Crystal, Symmetry, System, Method, Remark, Result
sodium thallium selenide (NaTlSe2), I4/mcm, -, ML-r2SCAN+rVV10, -, formation energy -0.66 eV per atom
thallium iron niobium chloride (Tl2FeNb6Cl18), R-3, -, ML-r2SCAN+U and HSE06, -, static dielectric constant 11.2
BiTeCl, P3m1, -, ML-r2SCAN+rVV10, -, mean lattice thermal conductivity with one isotope of each element at 300 K by the Boltzmann equation in r2SCAN 2.50 W/(m K)
Ga-Mg compound Ga3Mg, Imm2, -, ML-r2SCAN, -, predicted band gap 0.00 eV
strontium terbium rhodium oxide (Sr3TbRhO6), R-3c, (10-10) surface plane, ML-r2SCAN+rVV10, -, surface energy 1.67 J/m²
GeNF, R-3m, -, ML-r2SCAN, without LO-TO splitting, highest zone-center phonon frequency 843 cm⁻¹
Y2Mg3Ga2CuSnIr5, P4/mbm, -, ML-r2SCAN, -, plasma frequency 3.58 eV
BaSr7NiAg8As8Rh7, R3m, (10-14) surface, ML-r2SCAN, -, work function 3.36 eV